Neural-network predictions for materials that may not exist

ErRhIn4 in Pmma
functional: ML-r2SCAN+rVV10
E-modulus: 102 GPa

KLi2VS4 in Ama2, As on the S site
functional: ML-DD-RSH-CAM
remark: further charges may be stable
(+1/0) thermodynamic transition level below the conduction band edge: 2.17 eV

cementite-type Cr3C(001)/SiO2(101) (I-42d) interface
functional: ML-r2SCAN+rVV10
dipole potential step across the interface: -2.78 eV

Lu2Au2Ag in P4_2/mnm
functional: ML-r²SCAN
plasmonic quality factor −ε1/ε2 at 633 nm: 0.70

a-Al19.4Te10.6Si6.6O63.4
functional: ML-r2SCAN with HSE06's shift
remark: a learned potential made the glass; this method failed a lab check
refractive index at 633 nm: 1.792

CeTiO4 in P2_12_12, Al interstitial
functional: ML-r2SCAN, against HSE06's band edges
deepest defect level measured from the nearest band edge: 0.83 eV

Y2Mn2S5 in Pnnm
functional: ML-r2SCAN+U
energy gain of the FM state over the most stable alternative spin configuration: -61 meV per magnetic atom

Li2Si2Ni3SeO7 in P-4m2
functional: ML-r2SCAN+U
energy gain of the FM state over the most stable alternative spin configuration: -16 meV per magnetic atom

tetragonal CaHI(001)/orthorhombic MgB7(001) interface
functional: ML-r2SCAN+rVV10
shortest interatomic distance across the interface: 2.73 Å

MgPd2Y9 in P6/mmm
functional: ML-r²SCAN
stiffness matrix element C44: 22.1 GPa

GeFeSn in P-62m
functional: ML-r²SCAN
ρλ figure of merit along the worst transport axis: 30.1 ×10⁻¹⁶ Ω m²

orthorhombic BaBr2(001)/cubic BaO(100) interface
functional: ML-r2SCAN+rVV10
dipole potential step across the interface: 1.31 eV

Y4Zn8SbRh3 in P4/mmm
functional: ML-r²SCAN
mean interband ε″ (800–2500 nm): 36.4

Tl3TaSe4 in I-43m
functional: ML-r2SCAN shifted to the HSE06 gap
ideal solar cell efficiency for a 0.5 μm thick absorber with direct absorption only: 5.8 %

Ho3Bi5 in Cmcm
functional: ML-r²SCAN
transverse sound velocity: 1.33 km/s

PbSb2O6 in P4_2/mnm
functional: ML-r²SCAN
refraction index: 2.19